Estimates from a network trained on simulations for real and hypothetical materials (not calculations)

formula & symmetry & functional & vacuum work function [eV] \\
\hline
rhombohedral Ge$_{17}$Se$_{2}$(10-17) surface & R-3m & ML-r²SCAN+D4 & 4.72 \\